At the ML-DFT (r2SCAN) level, Dy3ErRe6Si10 in P4/mnc shows an energy of formation of -0.68 eV/atom.